Estimates from a network trained on simulations for real and hypothetical materials (not first-principles results).

Q: What does ML-r2SCAN+rVV10 give for Cd3Se2S (Imm2)?
A: The energy of cohesion is 2.81 eV/atom.

Task: estimate the ML-r²SCAN result for Sc<sub>4</sub>TiNi<sub>5</sub> (Cmmm).
Answer: energy of cohesion 4.85 eV/atom

Q: What does ML-r²SCAN give for SnAl<sub>3</sub> (Pmna)?
A: The energy of cohesion is 3.35 eV/atom.

Q: What does ML-r2SCAN+rVV10 give for Sb<sub>3</sub>C<sub>4</sub>IO<sub>16</sub> (P2)?
A: The energy of cohesion is 4.89 eV/atom.

Task: estimate the ML-r²SCAN result for HgZn(AsO<sub>4</sub>)(OH) (Pnma).
Answer: energy of cohesion 3.59 eV/atom

Q: What does ML-r2SCAN+rVV10 give for FeAlMo<sub>2</sub>Sb<sub>2</sub>O<sub>12</sub> (P3c1)?
A: The energy of cohesion is 5.39 eV/atom.

Task: estimate the ML-r²SCAN result for HfMnNi<sub>2</sub> (Fm-3m).
Answer: energy of cohesion 5.08 eV/atom

Task: estimate the ML-r²SCAN result for BaMgIn<sub>2</sub>Se<sub>5</sub> (P2<sub>1</sub>/c).
Answer: energy of cohesion 3.62 eV/atom

Q: What does ML-r2SCAN+rVV10 give for Y<sub>3</sub>Zr<sub>9</sub>Ir<sub>3</sub>O<sub>13</sub> (Cmcm)?
A: The energy of cohesion is 7.44 eV/atom.

Q: What does ML-r²SCAN give for Nb<sub>3</sub>Cu<sub>2</sub>Pd<sub>2</sub> (Cmmm)?
A: The energy of cohesion is 5.20 eV/atom.

Q: What does ML-r2SCAN+rVV10 give for TiWBi (I4<sub>1</sub>md)?
A: The energy of cohesion is 5.21 eV/atom.

Q: What does ML-r2SCAN+rVV10 give for Mn<sub>3</sub>Po<sub>2</sub>Te (Pmmn)?
A: The energy of cohesion is 3.21 eV/atom.

Q: What does ML-r²SCAN give for Al3SbTe2 (P31m)?
A: The energy of cohesion is 3.33 eV/atom.

Task: estimate the ML-r²SCAN result for Ca<sub>5</sub>MoB<sub>4</sub> (P3m1).
Answer: energy of cohesion 4.30 eV/atom

Q: What does ML-r²SCAN give for Tl<sub>15</sub>RhF<sub>25</sub> (R-3)?
A: The energy of cohesion is 3.44 eV/atom.

Q: What does ML-r2SCAN+rVV10 give for ThHSe (I4/mmm)?
A: The energy of cohesion is 5.30 eV/atom.

Task: estimate the ML-r²SCAN result for Cr3WIr4 (Pmmm).
Answer: energy of cohesion 6.14 eV/atom

Q: What does ML-r2SCAN+rVV10 give for Y<sub>8</sub>SiBi<sub>5</sub> (I-4)?
A: The energy of cohesion is 4.69 eV/atom.

Q: What does ML-r²SCAN give for ScNi<sub>5</sub>As<sub>2</sub> (Immm)?
A: The energy of cohesion is 4.61 eV/atom.

Task: estimate the ML-r²SCAN result for Li<sub>2</sub>ZnBCN (P-1).
Answer: energy of cohesion 4.39 eV/atom

Q: What does ML-r2SCAN+rVV10 give for K<sub>3</sub>AgSe<sub>2</sub> (R-3c)?
A: The energy of cohesion is 2.90 eV/atom.

Q: What does ML-r²SCAN give for EuTiCr3P5 (R-3m)?
A: The energy of cohesion is 4.28 eV/atom.

Q: What does ML-r²SCAN give for ZrRu<sub>10</sub>Al<sub>2</sub> (P2<sub>1</sub>)?
A: The energy of cohesion is 6.07 eV/atom.

Q: What does ML-r2SCAN+rVV10 give for pyrite-type iridium disulfide?
A: The energy of cohesion is 5.03 eV/atom.

Task: estimate the ML-r2SCAN+rVV10 result for NH<sub>4</sub>Be<sub>2</sub>(BS<sub>3</sub>)Cl<sub>2</sub> (R3).
Answer: energy of cohesion 3.96 eV/atom

Task: estimate the ML-r²SCAN result for PdPtZn<sub>3</sub>Ga<sub>2</sub> (P6<sub>3</sub>/mmc).
Answer: energy of cohesion 3.27 eV/atom

Q: What does ML-r²SCAN give for MnNiAg<sub>2</sub>Ir<sub>4</sub> (P2<sub>1</sub>/c)?
A: The energy of cohesion is 5.21 eV/atom.

Q: What does ML-r²SCAN give for KIn<sub>3</sub>Nb<sub>3</sub>WO<sub>12</sub> (Cm)?
A: The energy of cohesion is 5.80 eV/atom.

Q: What does ML-r²SCAN give for YRhSi<sub>3</sub> (I4mm)?
A: The energy of cohesion is 5.51 eV/atom.

Task: estimate the ML-r²SCAN result for NdMnCu<sub>3</sub>Sb<sub>4</sub> (P6mm).
Answer: energy of cohesion 3.57 eV/atom

Q: What does ML-r²SCAN give for Ba<sub>4</sub>YSb<sub>2</sub>NbO<sub>12</sub> (P2/m)?
A: The energy of cohesion is 5.71 eV/atom.

Task: estimate the ML-r2SCAN+rVV10 result for ZnGaSb (F-43m).
Answer: energy of cohesion 2.40 eV/atom